Estimates from a network trained on simulations

We ran ML-DFT-r2SCAN on CuZrAs2 [P4/nmm, tetragonal] and found that its ε2^inter(1 eV) is 27.0.

When Au7GaTaSr2 [Fdd2, orthorhombic] is calculated with ML-DFT-r2SCAN, the ε2^inter(1 eV) is 36.7.